Estimated by a model fitted to DFT

Formula	Space group	Case	Theory	Binding energy ((Zr_{Hf}-Fe_{i})^••• from Zr_{Hf}^× + Fe_{i}^•••, > 0 is attractive) [eV]
monoclinic HfO2	P21/c	Zr on Hf's site next to interstitial Fe	ML-predicted HSE06 hybrid DFT	0.04